Compound & Symmetry & Method & Remark & Estimated band gap [eV] \\
\hline
Ca7Er2Ga3Pt11 & P-4m2 & ML-r2SCAN & 4f levels left out & 0.00 \\
ScHf$_3$C$_4$ & P2/m, #10 & ML-r2SCAN & - & 0.00 \\